Approximate values from a learned model for materials that may not exist (not calculations)

Task: estimate the ML-r2SCAN result for Sm$_7$HoTiZn$_8$Ni (#44).
Answer: ω$_p$ 2.22 eV

Q: What does ML-r2SCAN give for LaNb$_4$Zn (#187)?
A: The ω$_p$ is 4.01 eV.

Task: estimate the ML-r2SCAN result for Ba$_2$Au$_3$Al$_5$ (#166).
Answer: ω$_p$ 3.86 eV

Q: What does ML-r2SCAN give for Ti$_3$N$_3$F$_2$ (#139)?
A: The ω$_p$ is 3.41 eV.